ML-r²SCAN shifted to the HSE06 gap gives Li7ErCuBi7S16 [C2/c, #15] a birefringence at long wavelengths of 0.13.
ML-r²SCAN shifted to the HSE06 gap gives Ra2CaV2O8 [R-3m] a birefringence at long wavelengths of 0.03.